Surrogate-model predictions

- rhombohedral LaAlO₃, interstitial Ni diffusion, q = 0: ML-estimated r2SCAN meta-GGA migration barrier 1.23 eV